Predictions of a model fitted to DFT for real and hypothetical materials (not calculations):

With ML-r²SCAN, we obtain for intermetallic Cr₃HfIr₄ (I4/mmm, No. 139) an elastic modulus (E) of 326 GPa.

With ML-r²SCAN, we obtain for the yttrium nickel germanide Y₂Ni₃Ge₅ (Ibam, No. 72) an elastic modulus (E) of 144 GPa.

With ML-r²SCAN, we obtain for intermetallic Cs₂GaAlSn₄ (P2₁, No. 4) an elastic modulus (E) of 51 GPa.

Calculations on the barium tin telluride Ba₄SnTe₅ (I4/mmm, No. 139) with ML-r²SCAN+rVV10 yield an elastic modulus (E) of 46 GPa.

Calculations on La2Pd4AuGe3 (P-4m2) with ML-r²SCAN yield an elastic modulus (E) of 60 GPa.

With ML-r²SCAN, we obtain for Mn₂ZnCr₈Ga₄Fe (P4/mmm, No. 123) an elastic modulus (E) of 162 GPa.

With ML-r²SCAN, we obtain for intermetallic Hf₄ZrRu₅Sn₄ (P-42m, No. 111) an elastic modulus (E) of 210 GPa.

Calculations on intermetallic VMnFe₅Al (C2/m, No. 12) with ML-r²SCAN yield an elastic modulus (E) of 196 GPa.

Calculations on H₉C₂₈N₈O₉ (P-1, No. 2) with ML-r²SCAN+rVV10 yield an elastic modulus (E) of 20 GPa.

With ML-r²SCAN+rVV10, we obtain for the lithium nitride Li₃N (Pm-3m, No. 221) an elastic modulus (E) of 107 GPa.

With ML-r²SCAN, we obtain for La₄₂Si₇IrPt₁₄Rh₇ (P-3m1, No. 164) an elastic modulus (E) of 54 GPa.

Calculations on the gadolinium niobium oxide GdNb₃O₆ (P6₃22, No. 182) with ML-r²SCAN yield an elastic modulus (E) of 247 GPa.